Machine-learned estimates follow: all values approximate what the named method would give, and none is a calculation or measurement. Some random noise has been added.

The relaxed separation energy per unit area obtained with estimated r2SCAN+rVV10 for an interface holding 6.0e14 H atoms per square centimetre between Fe(110) and Hf-ended orthorhombic perovskite-type SrHfO3(010) (remark: this method failed a lab check: a work of adhesion's change between two substrates) is about 1.2 J/m2.
The estimated r2SCAN+rVV10 functional places the relaxed separation work for In(101) bonded to sinoite-type Si2N2O(010) with Al at a dose of 4.7e14 cm^-2 in between (remark: this method failed its lab check) at 1.1 J/m2.
The estimated r2SCAN+rVV10 functional places the film-substrate work of separation (including relaxation, with the impurity remaining on the surface where it is more stable) for Au(001) on WB(112) (α-MoB structure) with C impurities at 7.8e14 cm⁻² where the two meet (remark: this method has passed no lab check, and failed one on pairs that react) at about 2.09 J/m2.
The estimated r2SCAN+rVV10 result for the work of separation (relaxed, with the impurity staying on whichever surface gives the lower energy) of W(110) on N-ended ε-TaN-type TaN(11-21) with Ti at a dose of 3.6e14 cm^-2 trapped beneath the film (remark: this method has passed no lab check, and failed one on pairs that react) is 3.38 J/m².
Density functional theory with estimated r2SCAN+rVV10 puts the relaxed adhesion energy (work per area to split the interface, minimized over which surface keeps the impurity) for the Ir(001)/rutile-type RuO2(110) boundary decorated with Ti at an areal density of 10.2 nm^-2 (remark: this method has passed no lab check, and failed one on pairs that react) at 4.5 J/m2.
Note on the interface between Pt(001) and monoclinic tungsten trioxide-type WO3(010) containing F at 1/4 monolayer coverage (remark: this method failed a lab check: a work of adhesion's change between two substrates): relaxed work of separation (impurity left on the energetically preferred surface) with estimated r2SCAN+rVV10 is about 1.08 J/m2.
Here the relaxed adhesion energy (work per area to split the interface, minimized over which surface keeps the impurity) for TiN(001)/Ti-ended Ti2AlC(0001) (211 MAX structure) with 5.2e14 S atoms per square centimetre between film and substrate (remark: not checked against measurements) is given by estimated r2SCAN as 0.8 J/m².
Here the work of separation for a layer of Rh(111) on a substrate of ZrO2(-111) (baddeleyite structure) with 1.4e15 atoms/cm² of B sandwiched between them (remark: not checked against measurements) is given by estimated r2SCAN as 1.49 J/m².
For a layer of Na(110) on a substrate of B-ended rhombohedral MoB2-type MoB2(0001) with 1/3 ML of Zr sandwiched between them (remark: not checked against measurements), we find the estimated r2SCAN relaxed separation work to be 1.41 J/m2.
With estimated r2SCAN, the work of separation (relaxed separated slabs minus the joined interface, per unit area, with the impurity on its preferred side) for Pt(001)/zircon-type HfSiO4(100) with S at 0.93 monolayer coverage between film and substrate (remark: not checked against measurements) is about 0.2 J/m².
Estimated r2SCAN+rVV10 interfacial work of separation for an overlayer of Ir(001) on Na2O(111) (antifluorite structure) with H at a dose of 1.2e15 cm^-2 at the buried interface (remark: this method failed a lab check: a work of adhesion's change between two substrates): 0.77 J/m2.
Evaluating the interfacial work of separation (both surfaces relaxed, impurity retained by the one that binds it more strongly) for Pt(001) deposited over N impurities at 4.0e14 cm⁻² on Li-ended LiAlO2(101) (γ-LiAlO2 structure) (remark: this method failed a lab check: a work of adhesion's change between two substrates) with estimated r2SCAN+rVV10 gives 0.76 J/m2.
Turning to RuAl(110) on YAlO3(100) (orthorhombic perovskite structure) with a sheet density of 5.3e14 Mn atoms per cm² trapped beneath the film (remark: this method failed a lab check: a work of adhesion's change between two substrates), the estimated r2SCAN+rVV10 relaxed work of adhesion amounts to 1.7 J/m2.
In this work, the work of separation (relaxed, with the impurity staying on whichever surface gives the lower energy) for CuZn(110) on N-ended TaN(0001) (tungsten carbide structure) with H impurities at 4.0e14 cm⁻² trapped beneath the film (remark: not checked against measurements) at the estimated r2SCAN level is 1.15 J/m2.
For Cu(001) in contact with V-ended V2AlC(0001) (211 MAX structure) across an interface containing 13.9 atoms of F per square nanometre (remark: not checked against measurements), the work of separation (relaxed, with the impurity staying on whichever surface gives the lower energy) expected from estimated r2SCAN is 0.12 J/m2.
For reference, the estimated r2SCAN work of adhesion (energy per area to part the interface into relaxed surfaces, leaving the impurity where the energy is lower) for Au(111)/rhombohedral oxyfluoride-type YOF(0001) with 1/4 ML of Zr between film and substrate (remark: not checked against measurements) is 0.6 J/m².
At the estimated r2SCAN+rVV10 level, the work of separation (relaxed, with the impurity staying on whichever surface gives the lower energy) for an interface holding 3.6 atoms/nm² of O between Ag(111) and B-ended TiB2(0001) (aluminium diboride structure) (remark: this method has passed no lab check, and failed one on pairs that react) is about 2.13 J/m².
